| Compound | Symmetry | Case | Functional | Remark | Result |
|---|---|---|---|---|---|
| CdGeAsP | #9 | Au replacing Cd (Au_Cd) | ML-r2SCAN with HSE06 band edges | further charges may be stable | transition level ε(+/0) measured from the VBM 0.10 eV |
| Cs35Na5Nd8O32 | C2/m | - | ML-DFT-r2SCAN | - | electronic dielectric permittivity εel (r2SCAN meta-GGA) 3.37 |